Machine-learning estimates, not calculations

Task: estimate the ML-predicted r2SCAN+rVV10 result for Cu3Au(111) on HfGeO4(112) (scheelite structure) (remark: this method failed a lab check: a work of adhesion's change between two substrates).
Answer: interfacial cleavage energy 1.54 J m⁻²

Q: What does ML-predicted r2SCAN+rVV10 give for cubic SrHg(111) deposited on α-SeO2(100) (remark: this method failed a lab check: work of separation)?
A: The work of separation (WoS) is 2.17 J m⁻².

Task: estimate the ML-predicted r2SCAN+rVV10 result for cubic Fe4N(111) deposited on tetragonal CoSn2(100).
Answer: work of separation (WoS) 2.55 J m⁻²

Q: What does ML-predicted r2SCAN+rVV10 give for hexagonal LaGa2(0001) deposited on orthorhombic SrH2(100) (remark: this method failed a lab check: work of separation)?
A: The work of separation (WoS) is 1.24 J m⁻².

Task: estimate the ML-predicted r2SCAN+rVV10 result for Fm-3m ScSb(100) on P4/nmm Bi2OS2(001) (remark: this method failed a lab check: work of separation).
Answer: work of separation (WoS) 0.88 J m⁻²

Q: What does ML-predicted r2SCAN+rVV10 give for oP10-CrB4(101) deposited on rhombohedral NaTmS2(10-14) (remark: this method failed a lab check: work of separation)?
A: The work of separation (WoS) is 1.25 J m⁻².

Task: estimate the ML-predicted r2SCAN+rVV10 result for hexagonal Ti(0001) deposited on cubic LaNi2(100).
Answer: work of separation (WoS) 3.65 J m⁻²

Q: What does ML-predicted r2SCAN+rVV10 give for orthorhombic VB(010) deposited on hexagonal WSe2(0001) (remark: this method failed a lab check: work of separation)?
A: The work of separation (WoS) is 1.89 J m⁻².